Learned estimates of DFT results for real and hypothetical materials

At the ML model of a learned potential level, a-Si0.42Ti0.28Al0.23Mg0.07O1.531N0.189 shows a mass density (ρ) of 2.92 g/cm^3.